Estimated by a model fitted to DFT

Within ML-HSE06, P migration by the interstitial mechanism in Al2O3 (C2/m) (θ-phase, charge +3) is found to have a migration barrier of 1.93 eV. Within estimated r2SCAN, molybdenum interstitial migration in GaSb (F$\bar{4}$3m, No. 216) (zinc-blende, +2 charge state) is found to have a migration barrier of 0.96 eV. Molybdenum interstitial migration in HfSiO$_{4}$ (I4$_{1}$/amd, No. 141) (zircon-type, neutral) was studied in ML-HSE06, where its migration barrier equals 0.96 eV. Tungsten interstitial migration in CdTe (F$\bar{4}$3m, No. 216) (zinc-blende, +2 charge state) was studied in ML-predicted r2SCAN, where its migration barrier equals 1.03 eV.